# Properties predicted by machine learning for known or invented materials

In₀.₁₈₇₅Al₀.₃₁₂₅Ga₀.₅Sb/AlSb interface grown on InP(110) by ML-HSE06 + spin-orbit coupling -> estimated second layer's gap 0.96 eV